The following values are all machine-learning estimates of the named functional's results, rather than calculations or measurements. Some random noise has been added.

The binding energy (positive if they attract) (between neutral defects) for the Si_{N}-P_{B} associate in h-boron nitride (P63/mmc, no. 194), according to ML-predicted HSE06, is 4.45 eV.
Evaluating the neutral-pair binding energy (positive when the pair is more stable than its separate neutral parts) for a complex of a single tungsten adatom and one vanadium atom in place of a host W atom at nearest-neighbour separation in WSe$_2$ monolayer with ML-predicted HSE06 gives about 1.0 eV.
System: a B_N-Sb_O pair in Si2N2O (Cmc2_1); functional: ML-predicted HSE06; binding energy Eb for neutral pair from neutral constituents (isolated defects minus complex): 2.4 eV.
For the (Te_O–Pt_i) defect complex in zircon-type ZrSiO4, we find the ML-predicted HSE06 association energy for neutral defects (positive means attraction) to be 1.6 eV.
If ML-predicted HSE06 is used for an Y_Ti-Zn_Ti pair in rutile (titanium dioxide), the resulting binding energy (> 0 is attractive) for neutral pair from neutral constituents is 0.0 eV.
[ML-predicted HSE06] The binding energy (positive if they attract) (between neutral defects) for interstitial Li next to interstitial Ru in alpha-quartz GeO2 (P3121) is 0.38 eV.
For a Li–Ti defect pair (Liᵢ–Ti_B) in c-BN, we find the ML-predicted HSE06 complex binding energy (positive = bound) for neutral pair from neutral constituents to be about 1.3 eV.
Checked the ML-predicted HSE06 association energy (isolated defects minus complex) for neutral defects for a Br atom occupying an O lattice site adjacent to interstitial Pd in o-hafnium oxide (Pca2_1, #29) and got about 0.2 eV.
Estimated pair binding energy (isolated defects minus complex) for neutral pair from neutral constituents for the H–Co complex (H_O–Co_i) in m-HfO2 (ML-predicted HSE06): about 2.8 eV.
The ML-predicted HSE06 data give the binding energy (positive if they attract) (between neutral defects) for Bi on B's site next to Ru on B's site in BN (F-43m) as about 0.5 eV.
The table lists the ML-predicted HSE06 binding energy (positive if they attract) (between neutral defects) for the vacancy–Br complex (Va(O)–Br(O)) in hafnium oxide (HfO2) (Pca21) as 0.47 eV.
What does ML-predicted HSE06 give for the binding energy (neutral defects, positive = bound) of a pair made of interstitial vanadium and interstitial sulfur in 2H-tungsten diselenide? 1.80 eV.
